{"formula": "Si0.46875Ge0.46875Sn0.0625/Si0.59375Ge0.28125Sn0.125 heterojunction (substrate: Si0.875Sn0.125(110))", "xc": "ML-HSE06 with spin–orbit coupling", "estimated E_g(Si0.59375Ge0.28125Sn0.125) [eV]": 0.68}
{"formula": "CdTe0.9375Se0.0625/Hg0.5Cd0.5Se0.0625Te0.9375 heterojunction (substrate: CdTe(110))", "xc": "ML-HSE06 with spin–orbit coupling", "estimated E_g(Hg0.5Cd0.5Se0.0625Te0.9375) [eV]": 0.311}
{"formula": "In0.75Al0.25As/Hg0.375Zn0.625S0.25Se0.75 on InP(001)", "xc": "ML-HSE06 with spin–orbit coupling", "estimated E_g(Hg0.375Zn0.625S0.25Se0.75) [eV]": 1.16}
{"formula": "Ge/In0.1875Ga0.8125As0.3125P0.6875 heterojunction (substrate: GaAs(001))", "xc": "ML-HSE06 with spin–orbit coupling", "estimated E_g(In0.1875Ga0.8125As0.3125P0.6875) [eV]": 1.74}
{"formula": "In0.0625Ga0.9375As0.125Sb0.875/In0.0625Ga0.9375Sb on In0.625Al0.375As(001)", "xc": "ML-HSE06 with spin–orbit coupling", "estimated E_g(In0.0625Ga0.9375Sb) [eV]": 0.569}
{"formula": "Ge0.90625Si0.09375/Ge0.6875Si0.3125 heterojunction (substrate: Si0.40625Ge0.59375(001))", "xc": "ML-HSE06 with spin–orbit coupling", "estimated E_g(Si0.3125Ge0.6875) [eV]": 0.92}
{"formula": "In0.3125Al0.6875As0.8125Sb0.1875/In0.125Al0.875As0.3125Sb0.6875 on In0.75Al0.25As(001)", "xc": "ML-HSE06 with spin–orbit coupling", "estimated E_g(In0.125Al0.875As0.3125Sb0.6875) [eV]": 1.41}
{"formula": "In0.375Ga0.625As/GaP on Ge(110)", "xc": "ML-HSE06 with spin–orbit coupling", "estimated E_g(GaP) [eV]": 1.72}
{"formula": "GaSb0.5As0.5/In0.75Al0.25As0.8125Sb0.1875 heterojunction (substrate: In0.5Al0.5As(001))", "xc": "ML-HSE06 with spin–orbit coupling", "estimated E_g(In0.75Al0.25As0.8125Sb0.1875) [eV]": 0.64}
{"formula": "Al0.6875In0.3125Sb/InP0.5625As0.4375 heterojunction (substrate: InP(001))", "xc": "ML-HSE06 with spin–orbit coupling", "estimated E_g(InAs0.4375P0.5625) [eV]": 0.90}
{"formula": "GaAs0.5P0.5/MgS on In0.6875Ga0.3125P(001)", "xc": "ML-HSE06 with spin–orbit coupling", "estimated E_g(MgS) [eV]": 4.35}
{"formula": "In0.75Al0.1875Ga0.0625As/Al0.625In0.375Sb heterojunction (substrate: GaSb(001))", "xc": "ML-HSE06 with spin–orbit coupling", "estimated E_g(In0.375Al0.625Sb) [eV]": 1.16}
{"formula": "Cd0.625Mg0.375S0.75Te0.25/InP on GaSb(001)", "xc": "ML-HSE06 with spin–orbit coupling", "estimated E_g(InP) [eV]": 0.98}
{"formula": "InAs/In0.4375Ga0.5625As0.8125P0.1875 heterojunction (substrate: In0.375Al0.625As(001))", "xc": "ML-HSE06 with spin–orbit coupling", "estimated E_g(In0.4375Ga0.5625As0.8125P0.1875) [eV]": 0.90}
{"formula": "GaSb0.875As0.125/Zn0.5625Cd0.1875Mg0.25Se heterojunction (substrate: Zn0.375Cd0.625Se(001))", "xc": "ML-HSE06 with spin–orbit coupling", "estimated E_g(Zn0.5625Cd0.1875Mg0.25Se) [eV]": 2.20}
{"formula": "In0.25Al0.25Ga0.5Sb/Al0.5In0.5Sb heterojunction (substrate: In0.25Al0.75Sb(001))", "xc": "ML-HSE06 with spin–orbit coupling", "estimated E_g(In0.5Al0.5Sb) [eV]": 1.04}
{"formula": "GaN/In0.125Al0.875N on AlSb(0001)", "xc": "ML-HSE06 with spin–orbit coupling", "estimated E_g(In0.125Al0.875N) [eV]": 1.34}
{"formula": "Ga0.625In0.375As/Al0.9375In0.0625As heterojunction (substrate: InP(001))", "xc": "ML-HSE06 with spin–orbit coupling", "estimated E_g(In0.0625Al0.9375As) [eV]": 1.67}
{"formula": "In0.1875Al0.25Ga0.5625As/GaP0.5As0.5 heterojunction (substrate: GaP(001))", "xc": "ML-HSE06 with spin–orbit coupling", "estimated E_g(GaAs0.5P0.5) [eV]": 1.83}
{"formula": "Sn0.125Si0.875/Ge0.25Si0.75 heterojunction (substrate: Ge(001))", "xc": "ML-HSE06 with spin–orbit coupling", "estimated E_g(Si0.75Ge0.25) [eV]": 0.550}
{"formula": "Ga0.5In0.5As/Al0.6875In0.3125Sb heterojunction (substrate: GaAs0.0625Sb0.9375(001))", "xc": "ML-HSE06 with spin–orbit coupling", "estimated E_g(In0.3125Al0.6875Sb) [eV]": 1.16}
{"formula": "GaSb0.9375As0.0625/GaP0.0625As0.9375 heterojunction (substrate: GaAs0.5P0.5(110))", "xc": "ML-HSE06 with spin–orbit coupling", "estimated E_g(GaAs0.9375P0.0625) [eV]": 1.43}
{"formula": "Ga0.25In0.75As/ZnSe heterojunction (substrate: GaAs(110))", "xc": "ML-HSE06 with spin–orbit coupling", "estimated E_g(ZnSe) [eV]": 2.35}
{"formula": "CdSe0.1875S0.8125/In0.625Ga0.375As0.625Sb0.375 heterojunction (substrate: ZnTe(001))", "xc": "ML-HSE06 with spin–orbit coupling", "estimated E_g(In0.625Ga0.375As0.625Sb0.375) [eV]": 0.181}
{"formula": "Si0.09375Ge0.90625/AlAs on GaAs(001)", "xc": "ML-HSE06 with spin–orbit coupling", "estimated E_g(AlAs) [eV]": 1.94}
{"formula": "GaP0.4375As0.5625/AlAs heterojunction (substrate: In0.5Al0.5P(001))", "xc": "ML-HSE06 with spin–orbit coupling", "estimated E_g(AlAs) [eV]": 1.98}
{"formula": "InP/Al0.25In0.75As heterojunction (substrate: In0.75Ga0.25As(001))", "xc": "ML-HSE06 with spin–orbit coupling", "estimated E_g(In0.75Al0.25As) [eV]": 0.84}
{"formula": "Zn0.625Cd0.375Se0.4375Te0.5625/CdS heterojunction (substrate: GaAs(110))", "xc": "ML-HSE06 with spin–orbit coupling", "estimated E_g(CdS) [eV]": 2.04}
{"formula": "Al0.375Ga0.625P0.5Sb0.5/AlAs heterojunction (substrate: GaAs(110))", "xc": "ML-HSE06 with spin–orbit coupling", "estimated E_g(AlAs) [eV]": 1.95}
{"formula": "In0.5Ga0.5As0.9375Sb0.0625/Al0.6875In0.3125Sb heterojunction (substrate: GaSb(001))", "xc": "ML-HSE06 with spin–orbit coupling", "estimated E_g(In0.3125Al0.6875Sb) [eV]": 1.21}
{"formula": "In0.75Al0.1875Ga0.0625As/In0.25Ga0.75P0.25Sb0.75 on In0.25Al0.75Sb(001)", "xc": "ML-HSE06 with spin–orbit coupling", "estimated E_g(In0.25Ga0.75P0.25Sb0.75) [eV]": 0.263}
{"formula": "In0.1875Al0.125Ga0.6875N/Ga0.1875Al0.8125N heterojunction (substrate: AlN(0001))", "xc": "ML-HSE06 with spin–orbit coupling", "estimated E_g(Al0.8125Ga0.1875N) [eV]": 5.24}